Neural-network predictions for real and hypothetical materials

We ran ML-r2SCAN on Ba4Sc5Ga5Pt2 (Cmmm) and found that its reflectance at a wavelength of 633 nm is 51.9 %. When Al4Co3Cu (Pmmm) is calculated with ML-r2SCAN, the reflectance at a wavelength of 633 nm is 48.9 %. When Mg₅In₃As₂Pt₂₀ (P1) is calculated with ML-r2SCAN, the reflectance at a wavelength of 633 nm is 62.2 %. When Zn₆Ga₄Ni₂Ag₅Rh₃ (P3) is calculated with ML-r2SCAN, the reflectance at a wavelength of 633 nm is 58.9 %. When RuPd₂ (Immm) is calculated with ML-r2SCAN, the reflectance at a wavelength of 633 nm is 76.5 %. We ran ML-r2SCAN on PdSn4Ge (I41/amd) and found that its reflectance at a wavelength of 633 nm is 73.7 %. When Y₁₂Zr₉B₄Te₆S₄ (C2/m) is calculated with ML-r2SCAN, the reflectance at a wavelength of 633 nm is 43.0 %. When Ir₂CuIn₃ (P4/mmm) is calculated with ML-r2SCAN, the reflectance at a wavelength of 633 nm is 55.5 %. When NiIrS₄ (P2/m) is calculated with ML-r2SCAN+rVV10, the reflectance at a wavelength of 633 nm is 49.8 %. When YZr₅N₆ (C2/m) is calculated with ML-r2SCAN, the reflectance at a wavelength of 633 nm is 93.0 %. When YScCu2GeP (Pmmn) is calculated with ML-r2SCAN, the reflectance at a wavelength of 633 nm is 47.0 %. When HfTiNbRh (P4mm) is calculated with ML-r2SCAN, the reflectance at a wavelength of 633 nm is 61.0 %.